# Properties predicted by machine learning for possibly hypothetical materials (not calculations)

* Sn16H24Br2O8 (P-1, No. 2): ML-r2SCAN+rVV10 mean sound speed 1.4 km/s
* Mg3CuFe2O8 (Pmm2): ML-r2SCAN+U mean sound speed 4.5 km/s
* As21H30AuCa6Mo (R3): ML-r2SCAN+rVV10 mean sound speed 1.8 km/s
* Li2Ba2TeSe2 (C2/m, No. 12): ML-r2SCAN+rVV10 mean sound speed 2.3 km/s
* YMg3Ga2 (R3c): ML-r²SCAN mean sound speed 3.2 km/s
* RhTe (P63/mmc, No. 194): ML-r²SCAN mean sound speed 2.3 km/s
* Ga4Ir4Ca3 (I-43m, No. 217): ML-r²SCAN mean sound speed 2.5 km/s
* CdYCsSe3 (Cmcm, No. 63): ML-r2SCAN+rVV10 mean sound speed 2.1 km/s
* H3RuO6 (P21/c, No. 14): ML-r²SCAN mean sound speed 2.7 km/s
* Ti5Si2Sb2 (Cmce, No. 64): ML-r2SCAN+rVV10 mean sound speed 3.4 km/s
* AlGa4Os5 (P4/mmm, No. 123): ML-r²SCAN mean sound speed 2.9 km/s
* Ti8MnZnO10 (P-3m1): ML-r²SCAN mean sound speed 4.8 km/s
* Sn6Ti10B (P-31m, No. 162): ML-r²SCAN mean sound speed 3.7 km/s
* AgPt6Ir (I4/mmm, No. 139): ML-r²SCAN mean sound speed 2.2 km/s
* Y4Ni3Si (Pmm2): ML-r²SCAN mean sound speed 2.4 km/s
* ZnPd6Sc5 (Immm, No. 71): ML-r²SCAN mean sound speed 2.4 km/s
* La3CF5 (C2/c, No. 15): ML-r²SCAN mean sound speed 2.9 km/s
* Ba3Rh2Be7 (I4/mmm): ML-r²SCAN mean sound speed 2.3 km/s
* Pt2Pd6GdLa (P4mm): ML-r²SCAN mean sound speed 2.2 km/s
* AlNbTi2 (P4/mmm, No. 123): ML-r²SCAN mean sound speed 3.6 km/s
* MoHf15C16 (Im-3m, No. 229): ML-r²SCAN mean sound speed 4.4 km/s
* Ga3MgYGe (I4mm, No. 107): ML-r²SCAN mean sound speed 2.6 km/s
* Nb3VZn2 (P4/mmm): ML-r²SCAN mean sound speed 2.7 km/s
* Mg2ZrSi2 (I4/mmm, No. 139): ML-r²SCAN mean sound speed 4.3 km/s